| compound | functional | unrelaxed work of separation W_sep [J/m^2] |
|---|---|---|
| Bi(01-12) contact to monolayer h-BN | ML-r²SCAN+rVV10 | 0.27 |
| monolayer PdSe2 on Ru(10-11) | ML-r²SCAN+rVV10 | 4.43 |
| Pb(111) contact to monolayer α-In2Se3 (tetrahedral In down) | ML-r²SCAN+rVV10 | 0.33 |
| Ir(100) contact to monolayer HfS2 | ML-r²SCAN+rVV10 | 2.03 |
| Pt(111) contact to monolayer antimonene | ML-r²SCAN+rVV10 | 2.00 |
| monolayer WSSe (S side down) on ZrC(100) | ML-r²SCAN+rVV10 | 0.54 |
| ZrSiTe contact to monolayer ZrSe2 | ML-r²SCAN+rVV10 | 0.27 |
| monolayer ZrS2 on IrTe2 | ML-r²SCAN+rVV10 | 0.28 |